formula & symmetry & functional & hole mass [m_e] \\
\hline
Na4SnCl6 & Cmcm & ML-r2SCAN+rVV10 & 2.74 \\